| Compound | Space group | System | Functional | Remark | Result |
|---|---|---|---|---|---|
| KTe11IrPd10 | No. 35 | - | ML-r²SCAN+rVV10 | - | bulk modulus B 57 GPa |
| Li10BeGa4Se4S8 | C2/m | - | ML-r²SCAN | - | electron band mass 0.46 mₑ |
| glassy KBS (atomic ratio K:B:S = 12:10:78) | - | - | ML-r²SCAN+rVV10 | a learned potential made the glass | mass density 2.22 g cm⁻³ |
| ZrCu5 on CdS(0001) | - | - | ML-r²SCAN | - | interface energy per unit area -0.30 J m⁻² |
| FrHf2F9 | P2/c | - | ML-HSE06 | - | high-frequency dielectric constant ε_∞ 2.28 |
| La2Sc2Ge2N | No. 139 | - | ML-r²SCAN | - | formation energy per atom -1.29 eV/atom |
| C7H13BiO4 | No. 7 | - | ML-r²SCAN+rVV10 | - | electron band mass 3.1 mₑ |
| PdSn4 on InAlP2(110) | - | - | ML-r²SCAN with HSE06 band edges | this method failed a lab check | E_c − E_F at the interface 1.19 eV |
| indium phosphate (InPO4) | No. 14 | oxygen vacancy (V_O), growth conditions most conducive to defect formation | ML-r²SCAN with HSE06 band edges | further charges may be stable | formation energy for E_F in the middle of the band gap 0.87 eV |
| BaMnCd16SnSe20 | No. 99 | - | ML-HSE06 | - | predicted band-gap energy 1.02 eV |
| antifluorite K2Te (111) grown on orthorhombic CaSc2O4 (100) | - | - | ML-r²SCAN+rVV10 | this method failed a lab check | interfacial work of separation 0.65 J m⁻² |
| Sb2Se | No. 12 | single Sb ↔ Se site swap, charge: 0 | ML-r²SCAN | - | close anti-site pair energy 0.36 eV |